# Values estimated by a neural network for real and hypothetical materials

ZrOs2 on GaAs(001) by ML-r2SCAN meta-GGA → interface energy 0.60 J/m²
YCu5/CdSe(0001) Schottky junction by ML-r2SCAN meta-GGA → interface energy -0.56 J/m²
ZrCo2 on CdZnTe2(110) by ML-r2SCAN meta-GGA → interface energy 0.84 J/m²
RhBi2/O-terminated diamond(100) Schottky junction by ML-r2SCAN meta-GGA → interface energy -1.40 J/m²
Zr5Si3/Ga2AsP(110) Schottky junction by ML-r2SCAN meta-GGA → interface energy 0.25 J/m²
La2Sn5/AlN(10-10) Schottky junction by ML-r2SCAN meta-GGA → interface energy 1.42 J/m²
Sc3FeC4/GaAs(100) Schottky junction by ML-r2SCAN meta-GGA → interface energy -0.31 J/m²
PtIn2/AlGaAs2(110) Schottky junction by ML-r2SCAN meta-GGA → interface energy 0.95 J/m²
RhBi/CdS(000-1) Schottky junction by ML-r2SCAN meta-GGA → interface energy 0.50 J/m²
TiC/c-BN(001) Schottky junction by ML-r2SCAN meta-GGA → interface energy 2.51 J/m²
ZrNi/BeTe(001) Schottky junction by ML-r2SCAN meta-GGA → interface energy 0.28 J/m²
GdSi2 on ZnO(000-1) by ML-r2SCAN meta-GGA → interface energy -3.70 J/m²